- YAg on GaSb(001): ML-r2SCAN interfacial energy γ -1.0 J m-2
- AuIn2 on Si(111): ML-r2SCAN interfacial energy γ 0.8 J m-2
- AlGaAs₂(110) covered by Lu₃Si₅: ML-r2SCAN interfacial energy γ 0.1 J m-2
- 3C-SiC(100) covered by LaSi: ML-r2SCAN interfacial energy γ 1.7 J m-2
- AlAs(110) covered by Pt: ML-r2SCAN interfacial energy γ -1.7 J m-2
- AlGaN₂(0001) covered by RuB₂: ML-r2SCAN interfacial energy γ 1.9 J m-2
- diamond(111) covered by Co: ML-r2SCAN interfacial energy γ 4.1 J m-2
- 3C-SiC(100) covered by Lu₃Si₅: ML-r2SCAN interfacial energy γ 1.7 J m-2
- CaSi on InAs(001): ML-r2SCAN interfacial energy γ -0.6 J m-2
- Cd₂SeTe(110) covered by W₅Si₃: ML-r2SCAN interfacial energy γ 1.6 J m-2
- Ga₂AsSb(001) covered by HfW₂: ML-r2SCAN interfacial energy γ 0.6 J m-2
- AlGaSb₂(110) covered by Pt₂Ge: ML-r2SCAN interfacial energy γ -0.3 J m-2
- Lu on Ga2AsP(001): ML-r2SCAN interfacial energy γ -3.4 J m-2
- AlGaN₂(101̄0) covered by TiAl: ML-r2SCAN interfacial energy γ 0.1 J m-2
- AlN(0001) covered by HfPd₃: ML-r2SCAN interfacial energy γ 2.2 J m-2
- H-terminated diamond(111) covered by Sr: ML-r2SCAN interfacial energy γ -0.7 J m-2
- Ga₂AsSb(001) covered by TaB: ML-r2SCAN interfacial energy γ 1.9 J m-2
- GaN(101̄0) covered by HfAl₃: ML-r2SCAN interfacial energy γ 0.6 J m-2
- NiGe on ZnTe(110): ML-r2SCAN interfacial energy γ 1.2 J m-2
- ZrH on 6H-SiC(0001): ML-r2SCAN interfacial energy γ 1.2 J m-2
- InAlP₂(001) covered by VPt₂: ML-r2SCAN interfacial energy γ 0.5 J m-2
- Si(100) covered by VNi₂, with interfacial Hf: ML-r2SCAN interfacial energy γ -0.2 J m-2
- ZnS(001) covered by NbB₂: ML-r2SCAN interfacial energy γ 0.8 J m-2
- SrVO3 on Si(001), with segregated Sb: ML-r2SCAN interfacial energy γ -1.0 J m-2
- AlGaN₂(101̄0) covered by C₄₉-TiSi₂: ML-r2SCAN interfacial energy γ 1.0 J m-2
- ZnO(0001̄) covered by Ho: ML-r2SCAN interfacial energy γ -7.1 J m-2
- HfRu on α-Ga2O3(11-20): ML-r2SCAN interfacial energy γ -2.6 J m-2
- N-terminated diamond(100) covered by ZrNi: ML-r2SCAN interfacial energy γ 1.6 J m-2
- YGa6 on GaN(10-10): ML-r2SCAN interfacial energy γ 0.8 J m-2
- CdS(101̄0) covered by PdGe: ML-r2SCAN interfacial energy γ 0.9 J m-2
- ZnO(0001̄) covered by NbPt₂: ML-r2SCAN interfacial energy γ 0.9 J m-2
- GaP(110) covered by IrGe: ML-r2SCAN interfacial energy γ 0.9 J m-2